orthorhombic VSb2O5 (space group Pnma, No. 62)
functional: ML-r2SCAN+U
hole effective mass m_h*: 11.2 mₑ

KDyP4O12 (space group P-1)
functional: ML-r²SCAN
hole effective mass m_h*: 15.2 mₑ

triclinic F30H22N2S6 (space group P-1, No. 2)
functional: ML-r2SCAN+rVV10
hole effective mass m_h*: 26.2 mₑ

rhombohedral CaClF3 (space group R-3, No. 148)
functional: ML-r²SCAN
hole effective mass m_h*: 9.3 mₑ

monoclinic Ra10Ca3Mg2In10P20 (space group C2/c, No. 15)
functional: ML-r2SCAN+rVV10
hole effective mass m_h*: 1.06 mₑ

monoclinic ScSi4O18C (space group C2/m, No. 12)
functional: ML-r²SCAN
hole effective mass m_h*: 14.0 mₑ

orthorhombic AgSi2P3 (space group Cmc21, No. 36)
functional: ML-r2SCAN+rVV10
hole effective mass m_h*: 0.56 mₑ

orthorhombic C5H8Be2N4 (space group Pna21, No. 33)
functional: ML-r2SCAN+rVV10
hole effective mass m_h*: 3.9 mₑ

tetragonal BaZn2N2 (space group I4/mcm, No. 140)
functional: ML-r²SCAN
hole effective mass m_h*: 1.01 mₑ

orthorhombic MnTl4HgH2Cl6 (space group Immm, No. 71)
functional: ML-r2SCAN+U+rVV10
hole effective mass m_h*: 0.99 mₑ

trigonal NaTlReCl6 (space group P-31c, No. 163)
functional: ML-r2SCAN+rVV10
hole effective mass m_h*: 3.3 mₑ

BAl4Sb5 (space group Imm2)
functional: ML-HSE06 with spin-orbit coupling where it matters, averaged at 300 K, over all directions
avg. m_h* at the HSE06 level: 0.32 mₑ

Cs3PrMgTe3S5 (space group P1)
functional: ML-r2SCAN+rVV10
hole effective mass m_h*: 1.77 mₑ

monoclinic CsYCrCl6 (space group C2, No. 5)
functional: ML-r2SCAN+U+rVV10
hole effective mass m_h*: 27.8 mₑ

triclinic FrV4O10 (space group P1, No. 1)
functional: ML-r2SCAN+U
hole effective mass m_h*: 12.9 mₑ

orthorhombic C14H12InN5O8 (space group Aea2, No. 41)
functional: ML-r2SCAN+rVV10
hole effective mass m_h*: 9.1 mₑ

Cu2Mn3Sn(VO4)6 (space group P1)
functional: ML-r2SCAN+U
hole effective mass m_h*: 10.6 mₑ

rhombohedral BaSrSnGe2Br10 (space group R3, No. 146)
functional: ML-r2SCAN+rVV10
hole effective mass m_h*: 0.73 mₑ

SnTcBr6 (space group C2/m)
functional: ML-r2SCAN+rVV10
hole effective mass m_h*: 1.60 mₑ

triclinic C20H14N2O8 (space group P-1, No. 2)
functional: ML-r2SCAN+rVV10
hole effective mass m_h*: 7.4 mₑ

orthorhombic GdNi(SO4)(OH)3 (space group Pnma, No. 62)
functional: ML-r2SCAN+U
hole effective mass m_h*: 8.2 mₑ

BaAl2S2Se2 (space group Cccm)
functional: ML-r2SCAN+rVV10
hole effective mass m_h*: 1.14 mₑ

monoclinic Na3Ca2NpSe6 (space group C2/m, No. 12)
functional: ML-r2SCAN+rVV10
hole effective mass m_h*: 4.9 mₑ

Ba3Bi2Se6 (space group P-1)
functional: ML-r²SCAN
hole effective mass m_h*: 2.15 mₑ

Sr2ZnSn2OS6 (space group P-421m)
functional: ML-r²SCAN
hole effective mass m_h*: 2.49 mₑ

Rb2HfTe3 (space group C2/c)
functional: ML-r2SCAN+rVV10
hole effective mass m_h*: 0.63 mₑ

tetragonal Ra4Gd2ErScO12 (space group I4/mmm, No. 139)
functional: ML-r2SCAN+U
hole effective mass m_h*: 2.03 mₑ

ScVCrO6 (space group Pc)
functional: ML-r2SCAN+U
hole effective mass m_h*: 3.3 mₑ

orthorhombic MnHf7Zr8O32 (space group Fmm2, No. 42)
functional: ML-r²SCAN
hole effective mass m_h*: 4.1 mₑ

CuZn2(PS4)2 (space group P-1)
functional: ML-r²SCAN
hole effective mass m_h*: 2.79 mₑ

rhombohedral RaSrBiI (space group R3m, No. 160)
functional: ML-r2SCAN+rVV10
hole effective mass m_h*: 1.96 mₑ

orthorhombic CsKP2Pb2S8 (space group Cmm2, No. 35)
functional: ML-r2SCAN+rVV10
hole effective mass m_h*: 2.08 mₑ